Output of a DFT surrogate for real and hypothetical materials (not calculations)

ML-r2SCAN+U predicts that FeNiO8Te2 (P-421m) (temperature: 300 K) has a κ_lat without phonon-isotope scattering of 12.7 W/m·K.

ML-r2SCAN+rVV10 gives Ge4Se7Sr2Te3 (Cc) an isotopically pure average lattice thermal conductivity at 300 K (r2SCAN, BTE) of 0.284 W/m·K.

ML-r2SCAN+U predicts that Tl2W3OF14 (P1) (at 300 K) has a κ_lat without phonon-isotope scattering of 0.47 W/m·K.

ML-DFT (r2SCAN) predicts that O6Sc2U (P42/mnm) has an isotopically pure average lattice thermal conductivity at 300 K (r2SCAN, BTE) of 9.7 W/m·K.

ML-r2SCAN+rVV10 gives Ge2S3Se (P4/m) an isotopically pure average lattice thermal conductivity at 300 K (r2SCAN, BTE) of 5.7 W/m·K.

ML-DFT (r2SCAN) gives BiPdNO6 (P312) an isotopically pure average lattice thermal conductivity at 300 K (r2SCAN, BTE) of 4.2 W/m·K.

ML-r2SCAN+rVV10 predicts that P8Pd5S6TiZr (P-1) has an isotopically pure average lattice thermal conductivity at 300 K (r2SCAN, BTE) of 5.2 W/m·K.

ML-r2SCAN+U predicts that AlO8Te2V (P2/c) (temperature: 300 K) has a κ_lat without phonon-isotope scattering of 3.3 W/m·K.